These calculated values have been blurred a little, so none is exact

approximate DFT-HSE06 run on 4H-carborundum (P6_3mc), complex formed by a B-for-Si substitution and a Ge-for-Si substitution finished: complex binding energy (positive = bound) for B_Si[0] + Ge_Si[0] ⇌ (B_Si–Ge_Si)[0] = -0.06 eV
approximate DFT-HSE06 run on alpha-aluminum(III) oxide (R-3c), complex formed by a Ge-for-Al substitution and a Mg-for-Al substitution finished: complex binding energy (positive = bound) for neutral defects = 5.61 eV
approximate DFT-HSE06 run on diamond cubic elemental silicon (Fd-3m), complex formed by a B substitutional and a Sb substitutional finished: complex binding energy (positive = bound) for neutral defects = 1.93 eV
approximate DFT-HSE06 run on hexagonal gallium mononitride, complex formed by a Mn-for-Ga substitution and a Si-for-Ga substitution finished: complex binding energy (positive = bound) for Mn_Ga[0] + Si_Ga[1+] ⇌ (Mn_Ga–Si_Ga)[1+] = 0.07 eV
approximate DFT-HSE06 run on o-hafnium(IV) oxide (Pca2_1), complex formed by a Sc-for-Hf substitution and a Ta-for-Hf substitution finished: complex binding energy (positive = bound) for Sc_Hf[1−] + Ta_Hf[1−] ⇌ (Sc_Hf–Ta_Hf)[2−] = -0.1 eV
approximate DFT-HSE06 run on 2H-aluminium nitride, complex formed by a Ti-for-Al substitution and a Zr-for-Al substitution finished: complex binding energy (positive = bound) for Ti_Al[1−] + Zr_Al[1−] ⇌ (Ti_Al–Zr_Al)[2−] = 0.11 eV
approximate DFT-HSE06 run on low quartz (silicon(IV) oxide), complex formed by a S-for-O substitution and Na in an interstitial position finished: complex binding energy (positive = bound) for S_O[0] + Na_i[0] ⇌ (S_O–Na_i)[0] = 0.44 eV
approximate DFT-HSE06 run on cubic diindium trioxide, complex formed by a Mg-for-In substitution and a vacancy on the O sublattice finished: complex binding energy (positive = bound) for Mg_In[1−] + V_O[2+] ⇌ (Mg_In–V_O)[1+] = 0.88 eV